At the ML-HSE06 level, CuCaF4 [#140] shows a clamped-ion dielectric permittivity ε(∞) of 2.27.
At the ML-HSE06 level, Mo7H12Ag3N3O6Cr [#2] shows an estimated band gap E_g of 1.45 eV.